Rough figures, taken from calculations and perturbed at random.

With exchange and correlation described by approximate r2SCAN, the upper bound on the 3D migration barrier for interstitial Fe (Feᵢ) diffusion in wurtzite beryllium oxide (P6₃mc, q=0, unpaired electrons: 2) is about 0.93 eV.
The approximate PBE0 number for the (+2/+1) double donor level above the valence band of interstitial O next to interstitial O in bixbyite In2O3 (Ia-3) is about 1.3 eV.
The approximate r2SCAN number for the binding energy of the complex ((Al_B-C_N)⁰ from Al_B⁰ + C_N⁰, positive means attraction) of the Al–C complex (AlB–CN) in h-boron nitride is about -0.24 eV.
Our approximate PBE0 estimate of the (0/-2) transition level above the valence band for the F–Mg complex (FO–MgAl) in theta-alumina (C2/m) is about 6.9 eV.
The entry for the Be–Li complex (BeGa–LiGa) in monoclinic gallium oxide records the approximate HSE06 (0/-1) acceptor level above the valence band as about 1.6 eV.
The upper bound on the 3D migration barrier obtained with approximate r2SCAN for Ti migration by the interstitial mechanism in ZrO2 (P21/c, monoclinic, charge +4) is 2.3 eV.
In this work, the lowest site segregation energy ΔE_seg for the W(Cl) alloy at 600 K at the approximate r2SCAN level is -3.23 eV.
Question: For silicon contacted by amorphous Co₀.₅₀Si₀.₅₀ (sample 1) with In in place of Si at site 1 of plane 4 (4 neighboring Si atoms), what is the change in electron Schottky barrier height in approximate r²SCAN (Ansatz, on VASP's structure, spin orbit: False)? Answer: 0.08 eV.
